Estimates for ideal, clean interfaces

Within ML-predicted r2SCAN+rVV10, P6̄m2 LiPd(0001)/P6/mmm MgB₂(101̄1) is found to have an interfacial work of separation of 2.7 J/m2.